crystal	functional	remark	electron barrier [eV]
single-layer GaSe/NiSi2(110) interface	ML-r²SCAN+rVV10 with HSE06 band edges	this method failed a lab check	1.31
monolayer α-In2Se3 (octahedral In down) on Pd(111)	ML-r²SCAN+rVV10 with HSE06 band edges	this method failed a lab check	-0.20
single-layer PbI2/Ru(10-10) interface	ML-r²SCAN+rVV10 with HSE06 band edges	this method failed a lab check	0.20
single-layer HfSe2/NbS2 interface	ML-r²SCAN+rVV10 with HSE06 band edges	this method failed a lab check	1.19
single-layer h-BN/VSe2 interface	ML-r²SCAN+rVV10 with HSE06 band edges	this method failed a lab check	3.90
monolayer PtSe2 on V(100)	ML-r²SCAN+rVV10 with HSE06 band edges	this method failed a lab check	1.78
single-layer MoTe2/In(001) interface	ML-r²SCAN+rVV10 with HSE06 band edges	this method failed a lab check	0.46
monolayer GeS on HfSiS	ML-r²SCAN+rVV10 with HSE06 band edges	this method failed a lab check	1.54
single-layer HfSe2/NbN(100) interface	ML-r²SCAN+rVV10 with HSE06 band edges	this method failed a lab check	0.15
single-layer BiOI/Td-WTe2 interface	ML-r²SCAN+rVV10 with HSE06 band edges	this method failed a lab check	-0.10
single-layer Sb2Te3/Y(0001) interface	ML-r²SCAN+rVV10 with HSE06 band edges	this method failed a lab check	-0.13
single-layer MoTe2/Ga(010) interface	ML-r²SCAN+rVV10 with HSE06 band edges	this method failed a lab check	0.55
single-layer SnSe2/TaSe2 interface	ML-r²SCAN+rVV10 with HSE06 band edges	this method failed a lab check	0.52
single-layer α-In2Se3 (octahedral In down)/RhTe2 interface	ML-r²SCAN+rVV10 with HSE06 band edges	this method failed a lab check	-0.15
single-layer WSe2/TaN(110) interface	ML-r²SCAN+rVV10 with HSE06 band edges	this method failed a lab check	0.54
monolayer ZrNCl on Ni(100)	ML-r²SCAN+rVV10 with HSE06 band edges	this method failed a lab check	0.06
single-layer PdSe2/Ru(0001) interface	ML-r²SCAN+rVV10 with HSE06 band edges	this method failed a lab check	1.07
monolayer SnO on Au(110)	ML-r²SCAN+rVV10 with HSE06 band edges	this method failed a lab check	1.60
monolayer MoSSe (S side down) on RuAl(110)	ML-r²SCAN+rVV10 with HSE06 band edges	this method failed a lab check	0.67
monolayer antimonene on Bi(0001)	ML-r²SCAN+rVV10 with HSE06 band edges	this method failed a lab check	0.56
monolayer phosphorene on Ru(10-10)	ML-r²SCAN+rVV10 with HSE06 band edges	this method failed a lab check	0.58
single-layer α-In2Se3 (tetrahedral In down)/W(110) interface	ML-r²SCAN+rVV10 with HSE06 band edges	this method failed a lab check	0.49
single-layer antimonene/NbC(100) interface	ML-r²SCAN+rVV10 with HSE06 band edges	this method failed a lab check	0.43
single-layer TiS3/Pd(100) interface	ML-r²SCAN+rVV10 with HSE06 band edges	this method failed a lab check	0.30
single-layer PbI2/HfSiS interface	ML-r²SCAN+rVV10 with HSE06 band edges	this method failed a lab check	0.48
single-layer MoSi2N4/TaN(110) interface	ML-r²SCAN+rVV10 with HSE06 band edges	this method failed a lab check	-0.01
single-layer α-In2Se3 (tetrahedral In down)/Cd(10-10) interface	ML-r²SCAN+rVV10 with HSE06 band edges	this method failed a lab check	0.15
single-layer phosphorene/In(101) interface	ML-r²SCAN+rVV10 with HSE06 band edges	this method failed a lab check	0.33
single-layer ZrS2/Ir(111) interface	ML-r²SCAN+rVV10 with HSE06 band edges	this method failed a lab check	0.67
single-layer ZrNCl/TiN(110) interface	ML-r²SCAN+rVV10 with HSE06 band edges	this method failed a lab check	-0.17
single-layer HfS2/Sn(101) interface	ML-r²SCAN+rVV10 with HSE06 band edges	this method failed a lab check	0.28
monolayer arsenene on Sc(0001)	ML-r²SCAN+rVV10 with HSE06 band edges	this method failed a lab check	1.18